# Learned estimates of DFT results (not simulated directly)

Calculations on CsNaZnGeP4 in I-4, #82 with ML-r2SCAN and r2SCAN+rVV10 yield an ε_inf of 7.42.
With ML-HSE06, on the structure from r2SCAN, we obtain for C3H6NNaO4 in P21/c an ion-clamped dielectric constant from the HSE06 hybrid functional of 2.30.
Calculations on Pd(SeO4)(OH)2 in Pnma with ML-HSE06 yield an ε_inf of 3.86.
Calculations on Na2Se2 in P-62m, #189 with ML-HSE06 yield an ε_inf of 4.22.
Calculations on NaSiVO5 in Immm, #71 with ML-HSE06 yield an ε_inf of 3.87.
Calculations on V3TcO6 in R3, #146 with ML-HSE06 yield an ε_inf of 7.96.
With ML-r²SCAN, we obtain for Sr2BeGe2O7 in P-421m, #113 an ε_inf of 3.04.
With ML-HSE06, we obtain for La2Mo2O7 in Pnnm an ε_inf of 5.91.
Calculations on BaRu2O6 in P-31m with ML-PBEsol+U yield an ε_inf of 8.2.
Calculations on ZnAgHgBSe4 in P1, #1 with ML-r2SCANh yield an ε_inf of 7.52.
With ML-r²SCAN, we obtain for As8PO23 in Cc, #9 an ε_elec from r2SCAN of 3.69.
With ML-r2SCAN+U and HSE06, we obtain for CuV(SO4)2 in R-3 an ε_inf of 3.21.
With ML-HSE06, we obtain for CsCr2Cu2F14 in P21, #4 an ε_inf of 2.97.
With ML-r2SCAN and r2SCAN+rVV10, we obtain for AgZn2InS4 in P63/m an ε_inf of 5.84.
With ML-r2SCANh, we obtain for Zn2Ge3O8 in P31c, #159 an ε_inf of 3.58.
With ML-HSE06, we obtain for NaCuO2 in Fd-3m an ε_inf of 5.89.